Formula & Symmetry & System & Functional & Remark & Result \\
\hline
Ca$_{2}$RhTaO$_{6}$ & I4/m, No. 87 & antisite Rh on the Ta sublattice ($\mathrm{Rh_{Ta}}$) & ML-r2SCAN with HSE06 band edges & further charges may be stable & transition level ε(-1/0) measured from the VBM 1.06 eV \\
ZnO (0001) contacted by RhBi$_{2}$ & - & - & ML-r2SCAN with HSE06 band edges & this method failed a lab check & electron injection barrier -0.52 eV \\
AlAsSb (81.25% Sb)/Zn$_{0.875}$Cd$_{0.125}$S$_{0.3125}$Se$_{0.6875}$ heterostructure grown on InP(001) & - & - & ML-HSE06 + SOC & this method failed a lab check & valence band step from Zn$_{0.875}$Cd$_{0.125}$S$_{0.3125}$Se$_{0.6875}$ to AlAs$_{0.1875}$Sb$_{0.8125}$ 1.26 eV \\
4H SiC(11-20) on I4/mmm Sr4As2O(001) & - & - & ML-r2SCAN+rVV10 with HSE06 band edges & - & valence band step from Sr$_{4}$As$_{2}$O to SiC -0.63 eV \\